Output of a DFT surrogate for known or invented materials (not simulated directly):

At the ML-r2SCAN meta-GGA level, Fe59B36Nb5 glass (remark: a learned potential made the glass; the modulus is about 15% above a fully relaxed glass's) shows an elastic modulus of 216 GPa.